Estimates, from a fitted model

Columns: ML-estimated bulk modulus [gigapascals]; ML-estimated Debye temperature θ_D [K]; ML-estimated formation energy [eV per atom]
RuGe2 | 169 444 -0.27
Ca4Yb3Ga3Bi4O26 | 131 379 -2.2
Be3Al1.9Cr0.1Si6O18 | 172 797 -3.2
NiOBr | 44.3 264 -0.8
Zn4MnO5 | 133 398 -1.9
RbCa0.95Cd0.05F3 | 49.8 360 -3.7
K2MgSi | 18.7 252 -0.17
Re3O | 352 375 -0.35
NaReO3 | 173 474 -1.8
Fe7Cu3TeSe9 | 41.1 221 -0.37
Nd3BeO5 | 143 414 -3.6
cubic SnWS4 [P213] | 22.8 188 -0.52
monoclinic Sc5Ti6O [C2/m] | 90 386 -0.57
Lu2Fe3Ge3O12 | 142 433 -2.3
LiCSP | 18.9 247 -0.25
K2ZnBr6 | 12.9 132 -1.3
Mn3I2O2 | 33.7 193 -1.4
orthorhombic Mn0.983Sr0.017GeO3 [Pnma] | 197 596 -2.0
Sb12Se | 39.6 190 -0.04
Na5SbMo2O11 | 54 384 -2.1
EuO6 | 28.6 242 -1.1
Zn0.65Be0.35Te | 55 253 -0.54
SnIrO4 | 244 463 -1.4
Mg0.3Fe0.7O | 154 561 -2.0
Cs3Ru2Br9 | 12.3 113 -1.2
molybdenum monocarbide | 351 756 -0.19
GaBiS | 31.9 168 -0.53
MnAsSe3 | 32.6 195 -0.42
cubic Ru0.43Rh0.57 [Fm-3m] | 286 500 -0.01
NaSr2Nb3O10 | 112 460 -3.0
Rb2GeSi3O9 | 84 512 -2.8
SmSn2Co2 | 97 295 -0.42